A machine-learned model estimated all of the following values to approximate the stated functional; they are not calculations or measurements. Some random noise has been added.

Using ML-predicted DFT-HSE06, we find that the association energy (neutral pair from neutral constituents, isolated defects minus complex) for a complex of an Ag dopant on a Ce site and Nb in an interstitial position in fluorite ceria is 4.5 eV.
The ML-predicted DFT-r2SCAN data give the relaxed work of separation (cost per unit area of detaching the film, with the impurity on the more favourable face) for a film of molybdenum (110) on TaN-terminated ditantalum nitride (10-11) with boron at a coverage of 0.55 ML at the interface (remark: not checked against measurements) as 3.2 J m-2.
In the ML-predicted DFT-r2SCAN description of indium at a site normally held by Si at the silicon (111) face beneath a layer of Pd2Ge (Fe2P type) (remark: an idealized interface), the segregation energy per atom (most stable interface position minus a position inside the semiconductor) is -1.06 eV.
At the ML-predicted DFT-HSE06 level, the binding energy (> 0 is attractive) for neutral defects for Li on Al's site next to Si on O's site in α-Al2O3 (R-3c) is about 4.7 eV.
We consider gold (001) on titanium nitride (001) with carbon at a coverage of 0.90 ML between them (remark: not checked against measurements), for which the ML-predicted DFT-r2SCAN relaxed separation energy per unit area is 0.1 J m-2.
In ML-predicted DFT-r2SCAN, the relaxed separation energy per unit area associated with the niobium (110)/lithium tantalate (10-10) junction incorporating nitrogen at 10.7 atoms per nm² (remark: not checked against measurements) is 1.1 J m-2.
For a system consisting of the rhenium-on-W substitution as a nearest neighbour of a single boron adatom in 1L tungsten disulfide (remark: all defects neutral), the ML-predicted DFT-HSE06 binding energy is about 2.07 eV.
At the ML-predicted DFT-HSE06 level, the binding energy of the complex (neutral defects, positive = bound) for the (Si_As–N_As) defect complex in cubic BAs (F-43m) is about 0.4 eV.
The table lists the ML-predicted DFT-HSE06 pairing energy (energy cost of separating the pair) for neutral defects for the Li-Ag pair (Li$_{Al}$–Ag$_{i}$) in rhombohedral perovskite LaAlO$_3$ as 5.2 eV.
